Ti3AlC(100)/YPO4(110) interface by ML-r2SCAN+rVV10 (remark: this method failed a lab check) => work of separation per unit area 1.1 J m-2